Q: What does ML-GW (G₀W₀@r2SCAN) give for lanthanum yttrium oxide (LaYO$_{3}$) in Pnma?
A: The estimated energy band gap is 7.17 eV.

Q: What does ML-DFT-HSE06 give for CsPaCl$_{6}$ in F-43m?
A: The estimated energy band gap is 4.22 eV.

Task: estimate the ML-DFT-HSE06 result for RaV$_{2}$O$_{5}$ in P2$_{1}$/c.
Answer: estimated energy band gap 3.35 eV

Q: What does ML-DFT-HSE06 give for Ca2YNbO6 in C2/m?
A: The estimated energy band gap is 4.83 eV.

Task: estimate the ML-DFT-HSE06 result for HgNb2F12 in P21.
Answer: estimated energy band gap 5.99 eV

Task: estimate the ML-DD-r2SCANH with spin-orbit coupling result for ordered K$_{0.5}$Na$_{0.5}$LaN$_{2}$H$_{2}$ in Cm.
Answer: estimated energy band gap 3.69 eV

Task: estimate the ML-DFT-HSE06 result for Sr$_{17}$PbO$_{18}$ in P4/mmm.
Answer: estimated energy band gap 3.40 eV

Task: estimate the ML-DFT-HSE06 result for RbPdLaS$_{3}$ in Cmcm.
Answer: estimated energy band gap 1.30 eV

Q: What does ML-DFT-HSE06 give for GaTaTe$_{2}$ in P-6m2?
A: The estimated energy band gap is 0.00 eV.

Q: What does ML-DFT-HSE06 give for CuAu3Mo4O8 in Pmma?
A: The estimated energy band gap is 0.07 eV.

Task: estimate the ML-HSE06+D3 result for RhIrSb$_{2}$S$_{2}$ in P2$_{1}$.
Answer: estimated energy band gap 1.64 eV

Task: estimate the ML-G0W0 with spin-orbit coupling result for Bi$_{3}$LaS$_{6}$ in I4/m.
Answer: estimated energy band gap 1.69 eV

Task: estimate the ML-DFT-HSE06 result for Rb$_{2}$Sr$_{7}$ in Cmcm.
Answer: estimated energy band gap 0.00 eV

Q: What does ML-DFT-HSE06 give for Ba$_{7}$Ca$_{3}$PbO$_{13}$ in P2$_{1}$2$_{1}$2$_{1}$?
A: The estimated energy band gap is 2.59 eV.

Q: What does ML-DFT-HSE06 give for NaLiAl$_{3}$SbTe$_{4}$ in P1?
A: The estimated energy band gap is 2.54 eV.

Q: What does ML-GW (G₀W₀@r2SCAN) give for La$_{4}$Si$_{2}$O$_{7}$Se$_{3}$ in I4$_{1}$/amd?
A: The estimated energy band gap is 4.22 eV.